These calculated values have been blurred a little, so none is exact.

For a silicon dopant on a hafnium site next to a zirconium vacancy in monoclinic ZrHfO4 (Pc, an ordered alloy) (remark: Si_Hf–v_Zr(0) can rearrange into a lower defect; the host may rearrange around Si_Hf–v_Zr(0); Si_Hf–v_Zr can rearrange into a lower defect; v_Zr(0) can rearrange into a lower defect; the host may rearrange around v_Zr(0); v_Zr can rearrange into a lower defect), approximate HSE06 gives the binding energy of the complex (neutral pair from neutral constituents, energy released on pairing) as about 0.61 eV.
Evaluating the ΔE vs. main interface site (replacing Ga, GaN atomic layer 5) for B in place of Al or Ga at the interface of AlN on GaN(0001) (2.85×10¹⁴ per cm²) with approximate r2SCAN gives about 0.0 eV.
Note on a fluorine dopant on an oxygen site next to a silicon dopant on a gallium site in monoclinic ZnGaInO4 (P2/m, an ordered alloy): binding energy of the complex (neutral pair from neutral constituents, energy released on pairing) with approximate HSE06 is about 0.0 eV.
Approximate HSE06 predicts the binding energy of the complex (neutral pair from neutral constituents, energy released on pairing) for a titanium vacancy next to hydrogen at an interstitial site in tetragonal TiSrO3 (remark: sensitive to the host's soft mode; the perfect host can distort, which the reference lacks; the host may rearrange around v_Ti–H_i(0); the host may rearrange around v_Ti(0); v_Ti can rearrange into a lower defect) to be 3.85 eV.
The approximate HSE06 functional places the binding energy of the complex (neutral pair from neutral constituents, energy released on pairing) for a tin dopant on a gallium site next to zinc on the gallium site in monoclinic ZnGaInO4 (P2/m, an ordered alloy) at 2.83 eV.
Approximate r2SCAN puts the 3D migration barrier for Co_i diffusion in bixbyite Sc2O3 (q = +3) (remark: r2SCAN's barrier changed by -0.30 eV from the smaller supercell to the larger, so it may not be converged in the cell's size; At the highest saddle the closed shell isn't the lowest electronic state; If the spin changes on the way, to 2 unpaired electrons, the barrier in r2SCAN in the smaller cell could be as low as 2.16 eV; If the spin changes on the way, to 4 unpaired electrons, the barrier in r2SCAN could be as low as 2.07 eV; If the spin changes on the way, to 4 unpaired electrons, the barrier in HSE06 could be as low as 1.94 eV) at 3.08 eV.
The approximate HSE06 functional places the binding energy of the complex (neutral pair from neutral constituents, energy released on pairing) for Mg on Si's site next to Si on N's site in beta-Si3N4 (P63/m) at 5.9 eV.
For a system consisting of an InSb/InSb0.875As0.125 heterostructure, strained to InAs0.25Sb0.75 (001) (remark: a layer has next to no gap), the approximate HSE06+SOC conduction-band edge of the second layer above that of the first layer is -0.34 eV.
Evaluating the bulk-to-site segregation energy for the S dopant occupying Si site 1 in the amorphous Ti0.50Si0.50 contact film on Si (wide sample 1, neighboring atoms: 4 Ti and 3 Si) with approximate HSE06+SOC gives -2.5 eV.
In approximate HSE06, the 3D migration barrier associated with Ni_i diffusion in corundum Al2O3 (q = 0) is 1.4 eV.
Within the approximate r2SCAN+rVV10 approximation, the work of separation per unit area for trigonal Sc2C(0001)/rhombohedral PtCoO2(0001) takes the value about 6.07 J m⁻².
Approximate r2SCAN predicts the unrelaxed work of separation for crystalline ZrAlC2 on top of amorphous HfSiO4 (remark: a learned potential made the glass) to be 2.05 J m⁻².
For a nitrogen dopant on an oxygen site next to a phosphorus dopant on a germanium site in alpha-quartz GeO2, approximate HSE06 gives the binding energy of the complex (neutral pair from neutral constituents, energy released on pairing) as about 3.0 eV.
What does approximate r2SCAN give for the free energy of solute segregation to grain boundaries of beryllium in copper at 400 K? about -0.5 eV.
With exchange and correlation described by approximate HSE06, the metastable E_CBM - E(1+/0) for a lanthanum dopant on a zirconium site next to hydrogen at an interstitial site in tetragonal ZrSiO4 (I41/amd) is about 6.12 eV.
What does approximate r2SCAN give for the 2D migration barrier in the (0 0 1) plane of Zr migration by the interstitial mechanism in La2O3 (P-3m1, hexagonal, charge +2, unpaired electrons: 2)? 2.0 eV.
